Surrogate-model predictions for known or invented materials (not first-principles results).

Crystal	Space group	Case	Functional	Remark	Result
BL Ta2AgF12	-	-	ML-r²SCAN+rVV10	this method failed a lab check	W_sep 0.259 J/m2
indium phosphide/In0.25Al0.6875Ga0.0625As interface (substrate: In0.75Al0.25As(001))	-	-	ML-HSE06 + SOC	this method failed a lab check	ΔEc (second layer relative to the first layer) 0.45 eV
TiNb3C4	#221	neutral vacant carbon site, C-rich	ML-DFT (r2SCAN)	-	formation enthalpy 0.12 eV
germanium(110) deposited on Ca4P2O(001)	-	-	ML-r²SCAN+rVV10 with HSE06 band edges	-	ΔEv (film relative to the substrate) 1.24 eV
Cd4SeS3	Pmn21	U on Cd's site	ML-hybrid DFT (HSE06)	further charges may be stable	(+1/0) thermodynamic transition level above the valence band edge 1.95 eV
Ba6Mg2Ag	#164	-	ML-DFT (r2SCAN)	-	elastic shear modulus 6.6 GPa
VMo2O6	P42/mnm	-	ML-r²SCAN+U	-	predicted energy gap 0.08 eV
ZnGa2SiAs4	#121	substitutional lithium on the zinc site	ML-hybrid DFT (HSE06)	further charges may be stable	(0/-1) thermodynamic transition level above the valence band edge 0.02 eV
(Ag,Ba)Ox-inserted amorphous SiO2/HfO2 (inserted cations: 75% Ag, 25% Ba)	-	-	ML-DFT (r2SCAN)	a learned potential made the glass; this method failed a lab check; the HfO2 is largely crystalline	threshold voltage shift ΔVth -1.099 V
Mg5NbRh4	#65	-	ML-DFT (r2SCAN)	-	electron-phonon resistivity at 300 K 15.8 μΩ cm
CaSi on β-Ga2O3(010)	-	-	ML-DFT (r2SCAN)	-	specific interfacial energy -1.54 J/m2
Sr2CaAs2	#14	-	ML-r²SCAN+rVV10	-	effective mass of electrons 0.52 m0
1L zirconium diselenide on a Td-MoTe2 electrode	-	-	ML-r²SCAN+rVV10 with HSE06 band edges	this method failed a lab check	n-type Schottky barrier height 0.24 eV
platinum(111) coating on sodium chloride (110)	-	-	ML-r²SCAN+rVV10 with HSE06 band edges	-	n-type Schottky barrier height 3.46 eV
TiVWB3	I-4	-	ML-DFT (r2SCAN)	-	elastic shear modulus 233 GPa
NiAuF5	#2	for T = 300 K	ML-DFT (r2SCAN)	-	phonon thermal conductivity of the isotopically pure crystal 2.98 W/(m·K)
Ba3Ga3NbTi2O14	#150	(0001) slab	ML-DFT (r2SCAN)	-	γ_surf 1.05 J/m2
BaSr3Al8	#160	(0001) slab	ML-DFT (r2SCAN)	-	E_vac − EF 2.31 eV
MgMoO4	#12	-	ML-hybrid DFT (HSE06)	without LO-TO splitting	maximum zone-center phonon frequency (no LO-TO splitting) 1028 cm⁻¹
In0.125Al0.875As0.5625Sb0.4375/Ga0.3125In0.6875P interface (substrate: GaSb(001))	-	-	ML-HSE06 + SOC	this method failed a lab check	ΔEv (first layer relative to the second layer) 0.14 eV
Mg2CdZnS4	#121	neutral vacant magnesium site, Mg-rich	ML-DFT (r2SCAN)	-	formation enthalpy 6.26 eV
Tl3InAg12Sb8	#164	-	ML-DFT (r2SCAN)	-	Drude plasma frequency 3.14 eV
Y2TiZrP4	#10	-	ML-DFT (r2SCAN)	-	Drude plasma frequency 4.30 eV
Al2GeO5	P-1	Al and Ge on each other's sites, charge: 0	ML-DFT (r2SCAN)	-	formation energy of a pair of neighbouring anti-site defects 0.96 eV
TiPt9Au2	Amm2	-	ML-DFT (r2SCAN)	-	Drude plasma frequency 4.19 eV
Co21Si14Ni11Ag2	P-1	(110) surface	ML-DFT (r2SCAN)	-	γ_surf 2.09 J/m2
Tl5In5P6S6	#161	In–P exchange defect, charge: 0	ML-r²SCAN+rVV10	-	formation energy of a pair of neighbouring anti-site defects 1.53 eV
strontium titanate (100) deposited on VON(11-1) [P21/c]	-	-	ML-r²SCAN+rVV10 with HSE06 band edges	-	ΔEv (film relative to the substrate) -0.64 eV
interface between V3Pt and 4H-SiC(000-1)	-	-	ML-DFT (r2SCAN)	-	specific interfacial energy 1.75 J/m2
BaPr2In6Ni3	#63	-	ML-DFT (r2SCAN)	-	bulk modulus B0 66 GPa
Ba8Zr3V4O24	#139	-	ML-DFT (r2SCAN)	-	ΔHf -3.23 eV atom⁻¹
CrS3	#40	(1 0 0) slab, from the bulk band edges	ML-hybrid DFT (HSE06)	-	ionization energy 5.83 eV